Estimates, from a fitted model

For each compound: ML-estimated highest optical mode frequency [THz]; ML-estimated thermal conductivity [W/(m K)]
HfRu4As2 9.1 7.2
LiFeI3 8.3 0.94
Sr2ZnSO6 32 2.12
Nb0.9Ru0.1IrTe4 (space group Pmn2_1) 7.5 3.19
Sr7ZnPt2O12 19 1.60
LiW0.7Os1.3O6 26 4.22
Cd0.17Zn0.83Te 5.7 3.45
La2Li0.21Cu0.79O4 (space group I4/mmm) 19 3.02